# A fitted model's guesses for materials that may not exist (not calculations)

At the ML-r²SCAN level, SmNi₂P₂ [I4/mmm] shows an ωp,min of 4.20 eV.
According to ML-r²SCAN, Sr₂Au₅Ge [I4mm] has an ωp,min of 2.74 eV.
At the ML-r²SCAN level, Sr₄Al₄ZnGe₆Rh₉ [C2/c] shows an ωp,min of 1.99 eV.
At the ML-r²SCAN level, Sr2Ni4Ga3Ge [P-4m2] shows an ωp,min of 2.83 eV.
According to ML-r²SCAN, Sc₃Pd₂Mg₃ [P-62m] has an ωp,min of 3.13 eV.
According to ML-r²SCAN, BaP5 [Pnma] has an ωp,min of 0.78 eV.
At the ML-r²SCAN level, Zr₃S [Pnma] shows an ωp,min of 1.72 eV.
At the ML-r²SCAN level, LaPdTe₃ [R-3c] shows an ωp,min of 1.99 eV.
According to ML-r²SCAN, CoMn₂S₄ [C2/m] has an ωp,min of 1.89 eV.
According to ML-r²SCAN, GdFeC₄ [Pbam] has an ωp,min of 1.42 eV.
At the ML-r²SCAN level, MgRuPd [I4mm] shows an ωp,min of 3.42 eV.
At the ML-r²SCAN level, Th₆Mg₂Ir [C2/m] shows an ωp,min of 2.52 eV.
At the ML-r²SCAN level, TaZnMo₆ [Cmmm] shows an ωp,min of 4.37 eV.
According to ML-r²SCAN, La24Y16Mg21Ag3 [I4/m] has an ωp,min of 1.51 eV.
According to ML-r²SCAN, VYCuAu [I-4m2] has an ωp,min of 2.69 eV.
At the ML-r²SCAN level, Mn₂Ru₃Al [Cmmm] shows an ωp,min of 2.91 eV.
According to ML-r²SCAN, Ca₄Zn₁₃Si₂As₈Ru₂ [C2/m] has an ωp,min of 0.72 eV.
At the ML-r²SCAN level, Cu₂Ni₆SnP [R-3m] shows an ωp,min of 3.13 eV.
According to ML-r²SCAN, NbGa₃B₂ [Amm2] has an ωp,min of 3.06 eV.
At the ML-r²SCAN level, Zn₇In₂₁Ag₁₂Pt₈ [P2/m] shows an ωp,min of 4.08 eV.
At the ML-r2SCAN+rVV10 level, Y₅PtSe₄ [I4/mmm] shows an ωp,min of 2.01 eV.
At the ML-r2SCAN+rVV10 level, MnCr₄Po₈ [R-3m] shows an ωp,min of 2.16 eV.
At the ML-r²SCAN level, LiAg₂P₂ [I4/mmm] shows an ωp,min of 3.91 eV.
According to ML-r²SCAN, Ni₄Ir [Immm] has an ωp,min of 4.55 eV.
According to ML-r²SCAN, TbCo₈As₄Pt₆W₄ [I4/mmm] has an ωp,min of 1.33 eV.
At the ML-r²SCAN level, Cr₂TeSe₂ [Immm] shows an ωp,min of 1.33 eV.
According to ML-r2SCAN+rVV10, Ba₈Ca₂Be₃Bi₁₇ [I4mm] has an ωp,min of 0.55 eV.
According to ML-r²SCAN, Mg₁₁ScIn₂CoSi [P4/mmm] has an ωp,min of 3.19 eV.
At the ML-r2SCAN+rVV10 level, Ta₄MoS₈ [P-3m1] shows an ωp,min of 0.99 eV.
At the ML-r²SCAN level, Ti₂ZrAu [Cmcm] shows an ωp,min of 1.94 eV.
At the ML-r²SCAN level, GdAl₂V₃Cu₂₁Mo₃ [P-3m1] shows an ωp,min of 2.21 eV.
At the ML-r²SCAN level, Fe₇Ge₂Pd₅ [R3] shows an ωp,min of 3.92 eV.